| Crystal | Symmetry | Case | Functional | Remark | Result |
|---|---|---|---|---|---|
| RbCuCoO₂ | Fmmm | - | ML-r²SCAN+U+rVV10 | - | K0 41 GPa |
| MnZnAs3 | R-3m | - | ML-r2SCAN | - | estimated band gap 0.0 eV |
| Ca₂CoMoO₆ | P2₁/c | (101̄) face, from the bulk band edges | ML-r²SCAN+U | - | IP 6.2 eV |
| Mg₂Zn₄Ni₅Rh₂ | P4/n | - | ML-r2SCAN | - | shear elastic modulus 62 GPa |
| Ni (001) on a Ti₂N (101) substrate | - | - | ML-r²SCAN+rVV10 | this method failed a lab check | reversible work per unit area to separate the interface into two free surfaces 3.9 J m⁻² |
| UPd₃B | P4mm | - | ML-r2SCAN | - | estimated band gap 0.0 eV |
| HfOMoCl₆ | P2₁ | - | ML-r²SCAN+rVV10 | - | effective mass of a hole (m*h) 8 m₀ |
| Ca₃La₂Gd₃Al₁₆ | P3m1 | - | ML-r2SCAN | - | shear elastic modulus 54 GPa |
| Zn₂CdAg₃As₃O₉ | P1̄ | - | ML-r2SCAN | without LO-TO splitting | ω_max(Γ) 800 cm⁻¹ |
| Au₃Zn | I4̄m2 | (112) face | ML-RPBE | - | RPBE adsorption energy of CH₃ 1.1 eV |
| C₁₃H₁₁Cl₂N₃O₃ | P2₁ | - | ML-r²SCAN+rVV10 | - | CBM effective mass 9 m₀ |
| Y₂Sc₅Zr | Pbam | (110) face | ML-r2SCAN | - | NH₃ adsorption energy using the regularized-restored SCAN (r²SCAN) functional -1.2 eV |
| V₂NiH₆ | I4/mmm | - | ML-r2SCAN | - | K0 131 GPa |
| AgZnAlTe3 | Cm | Zn on Al's site, in the growth that favours it most | ML-r²SCAN+rVV10 with HSE06 band edges | further charges may be stable | formation energy with the Fermi level at midgap -0.4 eV |
| Sc₅Mg₂Pd₂Au | P4/mbm | - | ML-r2SCAN | - | shear elastic modulus 26 GPa |
| HfCo2Al5 | I4/mmm | - | ML-r2SCAN | - | room-temperature resistivity 15 μΩ·cm |
| Ge₂ON₂ (110)/hexagonal MoTe₂ (0001) heterostructure | - | - | ML-r²SCAN+rVV10 with HSE06 band edges | - | valence band lineup (Ge₂ON₂ measured from MoTe₂) -1.9 eV |
| Fr₂MgFe(CN)₆ | P1̄ | - | ML-HSEsol | without LO-TO splitting | ω_max(Γ) 2333 cm⁻¹ |
| LaCoFe2O6 | P1 | - | ML-r²SCAN+U | - | effective mass of a hole (m*h) 2.1 m₀ |
| In5Sb3Se3 | Cm | temperature: 300 | ML-r²SCAN+rVV10 | - | isotropic average of the lattice thermal conductivity tensor at room temperature without isotopic disorder (phonon Boltzmann equation, r2SCAN meta-GGA) 3.1 W/mK |
| VFe₇Co₁₆Rh₈ | P4/mmm | - | ML-r2SCAN | - | plasma energy 4.5 eV |
| Tc₃W gate on a-ZrO₂, interfacial oxygen 4.5 nm⁻² | - | - | ML-r2SCAN | a learned potential made the glass | unrelaxed W_sep 3.0 J m⁻² |
| NaCoRhF₆ | P312 | - | ML-r²SCAN+U | - | formation energy per atom -2.3 eV per atom |
| Y₂Rh₂In₃ | C2/m | - | ML-r2SCAN | - | room-temperature resistivity 32 μΩ·cm |